Surrogate-model predictions

At the surrogate HSE06 level, the Bi_C substitutional defect as a nearest neighbour of Al occupying one C site in C (space group Fd-3m) shows a binding energy of the neutral pair of 3.76 eV.
According to estimated HSE06, Zn on Ge's site next to interstitial Mn in diamond-cubic Ge has a binding energy in the neutral charge state of 2.32 eV.
At the ML-predicted HSE06 level, B at a site normally held by Hf and one Na atom in place of a host Hf atom on neighbouring sites in monoclinic HfO2 shows a complex binding energy, B_Hf(0) + Na_Hf(-1) → B_Hf–Na_Hf(-1) of 1.65 eV.
At the ML-estimated HSE06 level, W on the Zr site beside Nb replacing a Zr atom in monoclinic ZrO2 shows an energy lowering upon pairing, Nb_Zr(+1) + W_Zr(0) → Nb_Zr–W_Zr(+1) of 0.08 eV.